Estimates from a network trained on simulations for real and hypothetical materials

ML-HSE06 + spin-orbit coupling predicts that the Si1−xGex (x = 0.96875)/Si1−xGex (x = 0.59375) heterojunction grown on GaAs(001) (remark: this method failed a lab check) has a valence band offset ΔEv (positive if lower in the second layer) of 0.27 eV.
ML-HSE06 + spin-orbit coupling predicts that Al0.6875Ga0.3125As0.4375P0.1875Sb0.375/Al0.5625Ga0.4375As0.4375Sb0.5625 on InP(001) (remark: this method failed a lab check) has a valence band offset ΔEv (positive if lower in the second layer) of -0.20 eV.
ML-HSE06 + spin-orbit coupling gives the AlAs1−xPx (x = 0.3125)/InxAl1−xAs (x = 0.25) heterojunction grown on GaAs(110) (remark: this method failed a lab check) a valence band offset ΔEv (positive if lower in the second layer) of -0.39 eV.
ML-HSE06 + spin-orbit coupling gives the AlAs/InP heterojunction grown on GaSb(001) (remark: this method failed a lab check) a valence band offset ΔEv (positive if lower in the second layer) of 0.07 eV.
ML-HSE06 + spin-orbit coupling predicts that the HgxZn1−xTe (x = 0.0625)/InP heterojunction grown on AlAs0.25Sb0.75(110) (remark: this method failed a lab check) has a valence band offset ΔEv (positive if lower in the second layer) of 0.35 eV.
ML-HSE06 + spin-orbit coupling predicts that In0.3125Ga0.6875As/In0.625Ga0.375As0.5P0.5 on InP(001) (remark: this method failed a lab check) has a valence band offset ΔEv (positive if lower in the second layer) of 0.23 eV.
ML-HSE06 + spin-orbit coupling predicts that the InxGa1−xAs (x = 0.5)/In0.5Al0.375Ga0.125P heterojunction grown on InAs(001) (remark: this method failed a lab check) has a valence band offset ΔEv (positive if lower in the second layer) of 0.39 eV.
ML-HSE06 + spin-orbit coupling predicts that the InxGa1−xP (x = 0.5)/Al0.5Ga0.5As0.0625P0.9375 heterojunction grown on GaAs(110) (remark: this method failed a lab check) has a valence band offset ΔEv (positive if lower in the second layer) of 0.12 eV.
ML-HSE06 + spin-orbit coupling predicts that the Si1−xSnx (x = 0.03125)/Si1−xGex (x = 0.40625) heterojunction grown on Ge(001) (remark: this method failed a lab check) has a valence band offset ΔEv (positive if lower in the second layer) of -0.16 eV.
ML-HSE06 + spin-orbit coupling gives the AlxGa1−xSb (x = 0.125)/CdTe heterojunction grown on CdTe(001) (remark: this method failed a lab check) a valence band offset ΔEv (positive if lower in the second layer) of 0.79 eV.
ML-HSE06 + spin-orbit coupling predicts that the In0.5625Al0.0625Ga0.375As/Al0.125Ga0.875As0.625Sb0.375 heterojunction grown on In0.9375Al0.0625As(001) (remark: this method failed a lab check) has a valence band offset ΔEv (positive if lower in the second layer) of -0.30 eV.
ML-HSE06 + spin-orbit coupling gives the AlSb/InxAl1−xAs (x = 0.75) heterojunction grown on InP(001) (remark: this method failed a lab check) a valence band offset ΔEv (positive if lower in the second layer) of 0.54 eV.
ML-HSE06 + spin-orbit coupling predicts that the AlxGa1−xSb (x = 0.125)/In0.5Al0.5As0.5Sb0.5 heterojunction grown on AlSb(001) (remark: this method failed a lab check) has a valence band offset ΔEv (positive if lower in the second layer) of 0.43 eV.
ML-HSE06 + spin-orbit coupling predicts that In0.375Al0.4375Ga0.1875P/In0.375Ga0.625P on GaAs(110) (remark: this method failed a lab check) has a valence band offset ΔEv (positive if lower in the second layer) of -0.24 eV.
ML-HSE06 + spin-orbit coupling gives the HgS/AlAs1−xSbx (x = 0.6875) heterojunction grown on GaSb(001) (remark: this method failed a lab check) a valence band offset ΔEv (positive if lower in the second layer) of -0.57 eV.
ML-HSE06 + spin-orbit coupling predicts that Al0.125Ga0.875As0.8125P0.1875/Al0.5Ga0.5As0.8125Sb0.1875 on GaAs(001) (remark: this method failed a lab check) has a valence band offset ΔEv (positive if lower in the second layer) of -0.19 eV.